A fitted model's guesses for materials that may not exist.

Calculations on the cubic ZrMo2 (110)/cubic Pd (110) interface, lattice match 2 with ML-r2SCAN+rVV10 (remark: this method failed a lab check) yield a work of separation of 5.43 J/m².
With ML-r2SCAN+rVV10, we obtain for the cubic MgAu (100)/rhombohedral SrCN2 (01-12) interface (remark: this method failed a lab check) a work of separation of 0.73 J/m².
With ML-r2SCAN+rVV10, we obtain for the TaN (10-11) [P-62m]/rhombohedral Y6WO12 (11-20) interface (remark: this method failed a lab check) a work of separation of 1.51 J/m².
Calculations on R-3m Ba3V2O8(01-12) on P63/mmc Ru(0001) with ML-r2SCAN+rVV10 (remark: this method failed a lab check) yield a work of separation of 1.26 J/m².
With ML-r2SCAN+rVV10, we obtain for R-3m GaGeTe(0001) on I-42d AgAlTe2(101) (remark: this method failed a lab check) a work of separation of 0.17 J/m².
With ML-r2SCAN+rVV10, we obtain for the rhombohedral Y2C (0001)/tetragonal CuGaS2 (110) interface (remark: this method failed a lab check) a work of separation of 2.43 J/m².
With ML-r2SCAN+rVV10, we obtain for Pbcn CaB2O4(001) on P42/mnm TiO2(100) (remark: this method failed a lab check) a work of separation of 0.59 J/m².
Calculations on the cubic Ta (110)/rhombohedral CaCN2 (01-12) interface with ML-r2SCAN+rVV10 (remark: this method failed a lab check) yield a work of separation of 1.14 J/m².